Learned estimates of DFT results for real and hypothetical materials (not simulated directly).

At the ML-r²SCAN level, Na3Mg6Co3Si3H28 (P-1, No. 2) shows an effective mass of holes of 5 mₑ.